Surrogate-model predictions for materials that may not exist (not simulated directly).

Calculations on a-As12S88 with ML-hybrid DFT (HSE06) (remark: a learned potential made the glass) yield a predicted gap without tail states of 3.09 eV.